Machine-learning estimates, not calculations

estimated r2SCAN+rVV10 run on P6_3/mmc NiAs (10-10)/Fm-3m YH2 (110) interface finished: interfacial work of separation = 2.56 J/m²
estimated r2SCAN+rVV10 run on I4/mcm Ta5Si3 (110)/Im-3m Li (100) interface finished: interfacial work of separation = 2.38 J/m²
estimated r2SCAN+rVV10 run on P6_3/mmc Ti (10-11)/Pnma CoB (001) interface finished: interfacial work of separation = 6.17 J/m²
estimated r2SCAN+rVV10 run on R-3c Ti2O3 (01-12)/Fm-3m MgS (100) interface (remark: this method failed a lab check: work of separation) finished: interfacial work of separation = 1.79 J/m²
estimated r2SCAN+rVV10 run on P6_3/mmc Co (10-11)/I4_1/amd TaBO4 (110) interface (remark: this method failed a lab check: work of separation) finished: interfacial work of separation = 1.36 J/m²
estimated r2SCAN+rVV10 run on Fm-3m ScSb (100)/I4/mcm Ni2B (110) interface finished: interfacial work of separation = 2.62 J/m²
estimated r2SCAN+rVV10 run on Pbcn W2C (111)/Ibam Ba2ZnSb2 (010) interface (remark: this method failed a lab check: work of separation) finished: interfacial work of separation = 1.67 J/m²
estimated r2SCAN+rVV10 run on Fm-3m ZrO2 (111)/I4_1/amd NbBO4 (100) interface finished: interfacial work of separation = 1.39 J/m²
estimated r2SCAN+rVV10 run on Sn (100)/Nb2C (01−11) interface (remark: this method has passed no lab check, and failed one on pairs that react) finished: interfacial work of separation = 2.27 J/m²
estimated r2SCAN+rVV10 run on Pmmn RuB2 (100)/Cmcm HfTe5 (010) interface finished: interfacial work of separation = 1.06 J/m²
estimated r2SCAN+rVV10 run on Rh (001)/SrF2 (110) interface (remark: this method failed a lab check: a work of adhesion's change between two substrates) finished: interfacial work of separation = 0.61 J/m²
estimated r2SCAN+rVV10 run on Pnma LaYO3(001) on I-42d AgInS2(101) finished: interfacial work of separation = 1.34 J/m²
estimated r2SCAN+rVV10 run on Pna21 BiInO3(110) on P-3m1 Ag2BaS2(10-11) finished: interfacial work of separation = 0.73 J/m²
estimated r2SCAN+rVV10 run on P63/mcm Ti5Si3(0001) on Fd-3m HfMo2(100) finished: interfacial work of separation = 4.3 J/m²
estimated r2SCAN+rVV10 run on P6_3/mmc TlInS2 (0001)/I-42d CuGaSe2 (101) interface finished: interfacial work of separation = 0.34 J/m²
estimated r2SCAN+rVV10 run on Fm-3m PaN (100)/P6_3/mmc Hf2S (0001) interface finished: interfacial work of separation = 2.72 J/m²
estimated r2SCAN+rVV10 run on F-43m NbRuSb (110)/R-3c NdAlO3 (10-14) interface finished: interfacial work of separation = 1.63 J/m²
estimated r2SCAN+rVV10 run on Fm-3m DyH2 (111)/Fm-3m Ir (100) interface finished: interfacial work of separation = 3.84 J/m²
estimated r2SCAN+rVV10 run on Pnma AlO2H(100) on Pbcn CaB2O4(001) finished: interfacial work of separation = 0.58 J/m²
estimated r2SCAN+rVV10 run on Im-3m Fe(110) on C2/c Cu6Sn5(001) finished: interfacial work of separation = 2.79 J/m²
estimated r2SCAN+rVV10 run on Pmmn Cu3Al(001) on I4/mmm Ba2ZnN2(001) (remark: this method failed a lab check: work of separation) finished: interfacial work of separation = 1.73 J/m²
estimated r2SCAN+rVV10 run on P-3m1 Ta2C(01-11) on Pm-3m TmIn3(110) finished: interfacial work of separation = 2.42 J/m²
estimated r2SCAN+rVV10 run on Pmmn CuTe(001) on F-43m SiC(111)B (remark: this method failed a lab check: work of separation) finished: interfacial work of separation = 0.66 J/m²
estimated r2SCAN+rVV10 run on Fm-3m Al (100)/Pnnm CrB4 (100) interface finished: interfacial work of separation = 4.12 J/m²
estimated r2SCAN+rVV10 run on Pnma Co2Si(100) on Pm-3n W(110) finished: interfacial work of separation = 5.85 J/m²
estimated r2SCAN+rVV10 run on P2_1/c NdPO4 (010)/P6_3/mmc GaSe (0001) interface finished: interfacial work of separation = 0.23 J/m²
estimated r2SCAN+rVV10 run on Fm-3m Pd (100)/Fm-3m SrSe (100) interface (remark: this method failed a lab check: work of separation) finished: interfacial work of separation = 1.52 J/m²
estimated r2SCAN+rVV10 run on Pm-3m VIr3(100) on Fm-3m Ir(110) finished: interfacial work of separation = 6.31 J/m²
estimated r2SCAN+rVV10 run on I4/mcm CsN3(100) on P63mc ZnS(0001)A [4H polytype] finished: interfacial work of separation = 0.31 J/m²
estimated r2SCAN+rVV10 run on Cu (001)/NiSi (111) interface (remark: this method has passed no lab check, and failed one on pairs that react) finished: interfacial work of separation = 3.09 J/m²
estimated r2SCAN+rVV10 run on P2_12_12 Pd7Se4 (100)/Fm-3m Au (111) interface finished: interfacial work of separation = 1.88 J/m²
estimated r2SCAN+rVV10 run on P2_1/m NbSe3 (001)/Fm-3m HfC (100) interface finished: interfacial work of separation = 0.79 J/m²